amorphous La51Ta34Bi15 oxide by ML-r2SCAN with HSE06's shift (remark: a learned potential made the glass; this method failed a lab check) => predicted Tauc gap 4.35 eV
Bi(0001)/La-terminated La₂SiO₅(010) (X1 oxyorthosilicate type) interface by ML-r2SCAN+rVV10 with HSE06 band edges => electron barrier 2.87 eV